Machine-learning estimates, not calculations

ML-estimated r2SCAN+rVV10 predicts that Ar(100) with a TlCl(110) overlayer has an interface separation energy of 0.11 J m-2.
ML-estimated r2SCAN+rVV10 predicts that BiOF(001) with a cubic La(111) overlayer (remark: this method failed a lab check: work of separation) has an interface separation energy of 2.25 J m-2.
ML-estimated r2SCAN+rVV10 predicts that Zn$_2$SnO$_4$(100) [spinel (110)] with a Sc$_3$InN(110) overlayer (remark: this method failed a lab check: work of separation) has an interface separation energy of 3.66 J m-2.
ML-estimated r2SCAN+rVV10 gives LaAsTe(001) with a ZrRu(111) overlayer (remark: this method failed a lab check: work of separation) an interface separation energy of 2.23 J m-2.
ML-estimated r2SCAN+rVV10 gives TiSi(110) with a Cu$_6$Sn$_5$(100) overlayer an interface separation energy of 2.35 J m-2.
ML-estimated r2SCAN+rVV10 gives Fddd TiGe2(010) on P63/mmc CuS(0001) an interface separation energy of 1.23 J m-2.
ML-estimated r2SCAN+rVV10 predicts that AgScSe$_2$(0001) with an In(101) overlayer (remark: this method failed a lab check: work of separation) has an interface separation energy of 1.24 J m-2.
ML-estimated r2SCAN+rVV10 predicts that cubic CsPbBr$_3$(110) with a NiAl(110) overlayer (remark: this method failed a lab check: work of separation) has an interface separation energy of 0.5 J m-2.
ML-estimated r2SCAN+rVV10 gives TiSi$_2$(010) (Cmcm) with an YNi$_2$(100) overlayer an interface separation energy of 4.19 J m-2.
ML-estimated r2SCAN+rVV10 gives LaOF(101) with a Pt$_6$Si$_5$(001) overlayer (remark: this method failed a lab check: work of separation) an interface separation energy of 1.33 J m-2.
ML-estimated r2SCAN+rVV10 predicts that Fd-3m HfW2(100) on P213 RhSi(100) has an interface separation energy of 4.28 J m-2.
ML-estimated r2SCAN+rVV10 gives CaSe(100) with an Ag$_2$BaGeS$_4$(001) overlayer an interface separation energy of 0.43 J m-2.
ML-estimated r2SCAN+rVV10 predicts that cubic Cu₃TaS₄ (100) deposited on rhombohedral LiCoO₂ (10-14) has an interface separation energy of 0.86 J m-2.
ML-estimated r2SCAN+rVV10 predicts that Tl(10-10) with a Ni$_5$Ge$_3$(110) overlayer has an interface separation energy of 1.74 J m-2.
ML-estimated r2SCAN+rVV10 gives Fm-3m Al(110) on Fm-3m BaTe(100) (remark: this method failed a lab check: work of separation) an interface separation energy of 0.5 J m-2.
ML-estimated r2SCAN+rVV10 gives Ir$_3$Ge$_7$(100) with a CuTe(001) overlayer an interface separation energy of 0.65 J m-2.